Rough figures, taken from calculations and perturbed at random

formula & case & method & remark & result \\
\hline
monoclinic ZrO2 & substitutional Hf on the Zr site in the first coordination shell of the Ca-on-Zr substitution & approximate HSE06 & the host may rearrange around Ca_Zr–Hf_Zr(0) & 0/-2 thermodynamic level below the CBM 3.88 eV \\
monoclinic HfO2 & Lu at a site normally held by Hf immediately neighbouring Nb occupying one Hf site & approximate HSE06 & - & E_C − ε(+1/0) 5.36 eV \\